Estimates, from a fitted model

Columns: ML-estimated band gap [eV]; ML-estimated melting temperature T_m [K]; ML-estimated modulus of elasticity [GPa]; ML-estimated bulk modulus [gigapascals]
La3O4 = 4.65, 2411, 110, 111
Gd2FeMnO6 = 1.25, 1980, 180, 169
K10Cd4Si4S17 = 3.35, 1138, 30, 25.4
Na0.92Li0.08Sr2Mn2N3 = 1.01, 1425, 100, 73
Ba2Zn0.18Cd0.02B2S5.2 = 3.45, 1203, 41, 33.0
Ti0.03Te0.97O2 = 3.37, 983, 57, 48.2
KBr0.68Cl0.32 = 7.32, 975, 21, 16.5
NdIn2BrO4 = 3.11, 1819, 100, 94
Sr2PbO2Cu2S2 (I4/mmm, no. 139) = 2.01, 1378, 90, 67
CsAlS2 = 4.70, 1284, 25, 21.5
YHSe0.99S0.01 = 2.20, 1717, 130, 82
In0.87Cu1.13S2.8 = 1.25, 1033, 58, 59
Ca2Zn2Bi2S = 0.46, 1263, 57, 47.2
Sn(SbO3)2 = 2.75, 1400, 150, 115
Rb2SnGeBr6 = 2.09, 619, 18, 14.9
Ni0.95Cu0.05ZnTe2 = 0.58, 1101, 56, 48.5
CsPbCl2.21Br0.79 = 2.76, 788, 22, 18.5
MoSe1.11Te0.89 (P63/mmc, no. 194) = 1.24, 1454, 78, 45.2
Mg0.14SiNi1.86O4 = 4.41, 1938, 220, 190
ZnGa2Se1.2S2.8 = 3.20, 1428, 75, 53
AlIn2GaSb4 = 0.70, 907, 65, 51
CuGe(PSe3)2 = 1.46, 772, 33, 31.3
Ba2Ga2Se5 = 2.42, 1299, 49, 37.7
Bi1.98Sb0.02O3 = 2.88, 1126, 74, 56